Surrogate-model predictions

Q: What does ML-predicted HSE06 give for the first-neighbour pair formed by Li occupying one Hf site and Sn on the Hf sublattice in monoclinic HfO2?
A: The binding energy when E_F lies at the host's own trapped hole's level is 0.14 eV.